crystal  symmetry  system  theory  remark  result
Ca3Mg6Al12Cd8I6O32  No. 1  -  ML-DFT (r2SCAN)  -  electronic permittivity by r2SCAN 3.32
cubic ZnRh2O4(111) grown on cubic MgAl2O4(111)  -  -  ML-r2SCAN+rVV10  this method failed a lab check  work of separation 4.45 J/m²
Tb2TiN  P63/mmc  -  ML-DFT (r2SCAN)  -  phonon-limited resistivity at 300 K 90 μΩ cm
ordered CuTe0.375Se0.125S1.5Ir  No. 2  -  ML-DFT (r2SCAN)  -  electronic permittivity 15.7
NF3  P-3  -  ML-DFT (r2SCAN)  -  hole mass 10.2 m_e
Si0.7P0.3O2.15/single-layer MoS2  -  -  ML-r2SCAN with hybrid band edges  a learned potential made the glass; this method failed a lab check  electron barrier 3.02 eV
Ti5CuBi3  No. 193  (0001) facet  ML-DFT (r2SCAN)  -  work function 3.51 eV
ZnO(10-10) contacted by WNi4  -  -  ML-r2SCAN with HSE06 band edges  this method failed a lab check  electron barrier 0.05 eV
KDyS2  No. 166  Cl(S) defect  ML-r2SCAN+rVV10 with HSE06 band edges  further charges may be stable; 4f levels left out  transition level above valence band (+1/0) 3.15 eV
KLi2CrTc2Sb4O16  No. 2  -  ML-DFT (r2SCAN)  -  predicted band gap 1.16 eV
CuAu(101) on V-ended V3Si(111) (A15 structure)  -  -  ML-r2SCAN+rVV10  this method failed a lab check  work of separation 3.34 J/m²
WBe5  No. 216  (1 1 0) facet  ML-DFT (r2SCAN)  -  surface energy 2.91 J/m2
TaTiAl3Sb2O14  P21  -  ML-PBE0  -  energy of formation -2.58 eV/atom
Y3Ru2Si3  No. 63  (1 3 0) facet  ML-DFT (r2SCAN)  -  surface energy 1.46 J/m2
Be0.6Mg0.4O0.73N0.18/GaN  -  -  ML-r2SCAN with hybrid band edges  a learned potential made the glass; this method failed a lab check  electron barrier 1.67 eV
NiTe  No. 166  (0001) facet  ML-RPBE  -  adsorption energy of N by RPBE 2.44 eV